Learned estimates of DFT results

With ML-r²SCAN+rVV10, we obtain for C14H12CuN8S2 (C2/c) a 11 component of the elastic stiffness tensor in Voigt notation of 21 GPa. Calculations on La₃Ag₉Ga₂ (Immm) with ML-r²SCAN yield a localised surface plasmon Q factor (−ε1/ε2) for 633 nm light of 0.70.